Learned estimates of DFT results (not first-principles results):

ML-r²SCAN predicts that Mn3FeGe3 [Cmc21] has a spin polarization at E_F of -18 %. ML-r²SCAN predicts that the Sc-Co-Ir-Sn compound Sc₃Co₂IrSn₃ [P6̄2m] has a mean imaginary part of the interband dielectric function from 800 to 2500 nm of 18.1.